Crystal & Space group & Theory & Result \\
\hline
tetragonal Li$_3$CuTe$_2$ & P-4m2 & ML-r2SCAN + spin-orbit coupling & spin-splitting parameter α of the valence band 0.1077 eV Å \\
monoclinic YScBr$_6$ & C2 & ML-r2SCAN + spin-orbit coupling & r2SCAN-calculated gap including spin-orbit effects 3.34 eV \\